Pt3Sn(111) coating on Pt2Si(101) | ML-r2SCAN+rVV10 (remark: this method failed a lab check) | interfacial work of separation: 2.70 J m⁻²
Ag(111) coating on LiCl(110) | ML-r2SCAN+rVV10 (remark: this method failed a lab check) | interfacial work of separation: 0.45 J m⁻²
Rh(001) coating on MgF2(101) | ML-r2SCAN+rVV10 (remark: this method failed a lab check) | interfacial work of separation: 0.72 J m⁻²
CoAl(110) coating on CdF2(110) | ML-r2SCAN+rVV10 (remark: this method failed a lab check) | interfacial work of separation: 1.47 J m⁻²
Mo(110) coating on KBr(001) | ML-r2SCAN+rVV10 (remark: this method failed a lab check) | interfacial work of separation: 0.47 J m⁻²
Zr(0001) coating on NaCl(001) | ML-r2SCAN+rVV10 (remark: this method failed a lab check) | interfacial work of separation: 0.53 J m⁻²
Al(001) coating on Ti-terminated Ti2SnC(0001) | ML-r2SCAN+rVV10 (remark: this method failed a lab check) | interfacial work of separation: 3.96 J m⁻²
CuPd(110) coating on TaSi2(10−11) | ML-r2SCAN+rVV10 (remark: this method failed a lab check) | interfacial work of separation: 3.74 J m⁻²